Estimates, from a fitted model

# ML-estimated band-gap energy [eV]
Tl4Sn0.25Ge0.75Te3 = 0.44
Cd6SSe5 = 1.77
ZnSb1.96P0.04MoO7 = 3.29
FeSb1.99Bi0.01Te = 0.29
In5I0.31Cl0.69O7 = 3.23
NdFe0.9Cr0.1O3 = 2.01
Eu2Sb2Pd3Se8 = 1.00
LaN5Sn3 = 1.58
Ca3.85Cu0.15PrB3O10 = 4.38
ScCs11Br2O6 = 2.73
RbBiCl4 = 3.50
La3Ag0.82Sn0.6Ge0.4S7 (space group P6_3) = 2.47
YPCl6 = 4.55
GaCl2.1Br0.9 = 5.06
AgPt2S3 = 0.92
BaGeS3 (space group P6_3/mmc) = 2.95
Cs0.97Rb0.03GeB3O7 = 5.73
KB2.95In0.05P2S10 = 3.34
Dy2.8La0.2GaS6 = 2.70
SmTlCl2O = 3.66
TeS2 = 1.82
NdOI (space group P4/nmm) = 4.45
Al0.6Y0.4N = 4.01
CsTbSb6Mo2O17 = 2.62
KSb0.04Gd0.96S2 = 3.55
TlBi3S5 = 0.91
Li0.1Na0.9AsSe2 = 1.72
Cs4.9Na0.1GeP3 (space group Pnma) = 1.33
KLa0.08Lu0.92S2 = 3.95
CuCo0.99Sn0.01O2 = 1.72
KPbS3Tm = 2.15
B3As3Ir = 1.24